Properties predicted by machine learning for real and hypothetical materials

## O9Zr7(101) slab (C2/m, No. 12)
ML-r²SCAN results
workfunction: 2.54 eV

## Hf4N5(11-23) slab (R-3m, No. 166)
ML-r²SCAN results
workfunction: 2.95 eV

## Nb3Sb12Th3VZr(11-20) slab (R-3m, No. 166)
ML-r²SCAN results
workfunction: 4.24 eV

## In3Ir3RhZn(201) slab (P4/nmm, No. 129)
ML-r²SCAN results
workfunction: 4.68 eV